Approximate values from a learned model for possibly hypothetical materials

We ran ML-r2SCAN and r2SCAN+rVV10 on Sb2S3O12 [P21/c] and found that its static ε<sub>r</sub> is 16.2.
We ran ML-r²SCAN on monoclinic Ba<sub>2</sub>Bi<sub>2</sub>CuF<sub>14</sub>Zn [C2/c] and found that its static ε<sub>r</sub> is 15.0.
When LuO2 [P63mc] is calculated with ML-r2SCAN+U and r2SCAN+U+rVV10, the static ε<sub>r</sub> is 10.9.
When rhombohedral Ba<sub>24</sub>O<sub>32</sub>Sr<sub>7</sub>Yb [R3m] is calculated with ML-r²SCAN, the static ε<sub>r</sub> is 27.8.
When triclinic C<sub>24</sub>H<sub>40</sub>O<sub>6</sub> [P-1] is calculated with ML-r²SCAN, the static ε<sub>r</sub> is 3.62.
When hexagonal AgLa<sub>3</sub>Se<sub>7</sub>Si [P6<sub>3</sub>] is calculated with ML-r²SCAN, the static ε<sub>r</sub> is 16.3.
When monoclinic C<sub>2</sub>KO<sub>6</sub>Y [C2] is calculated with ML-r2SCAN and HSE06, the static ε<sub>r</sub> is 7.2.
We ran ML-r2SCAN+U and HSE06 on trigonal Fe<sub>3</sub>NbO<sub>14</sub>Si<sub>2</sub>Sr<sub>3</sub> [P321] and found that its static ε<sub>r</sub> is 18.5.
When rhombohedral CdF<sub>6</sub>Ni [R-3] is calculated with ML-r2SCAN+U, the static ε<sub>r</sub> is 6.24.
We ran ML-r²SCAN on tetragonal LuO<sub>4</sub>Sb [I4<sub>1</sub>/amd] and found that its static ε<sub>r</sub> is 13.3.
We ran ML-r²SCAN on InSc2N3 [P-3m1] and found that its static ε<sub>r</sub> is 41.3.
When monoclinic CN<sub>6</sub>Sn<sub>4</sub>Y<sub>2</sub> [P2<sub>1</sub>/c] is calculated with ML-r²SCAN, the static ε<sub>r</sub> is 24.0.
When monoclinic Cr<sub>4</sub>GaPdS<sub>8</sub> [P2<sub>1</sub>] is calculated with ML-r2SCAN and PBEsol+U, the static ε<sub>r</sub> is 15.8.
We ran ML-r²SCAN on trigonal BaH<sub>5</sub>LuMg<sub>2</sub>Sn [P3m1] and found that its static ε<sub>r</sub> is 20.3.
We ran ML-r²SCAN on monoclinic AlMoNbO<sub>7</sub> [C2/m] and found that its static ε<sub>r</sub> is 16.3.
We ran ML-r2SCANh on monoclinic CrO<sub>4</sub>V [C2/m] and found that its static ε<sub>r</sub> is 11.6.